Estimates, from a fitted model

Moreover, Sr0.9Ca0.1 has an ML-estimated volume per atom of 54.4 Å³ per atom.
Furthermore, O6 Pr2 Ti1 Zn1 exhibits an ML-estimated atomic volume of 12.29 Å³.
Typical value at room temperature, ML-estimated volume per atom of As4 H12 Mn3 N2 O16: 10.80 Å³
The ML-estimated volume per atom of S1 Sb1 equals 25.5 Å³.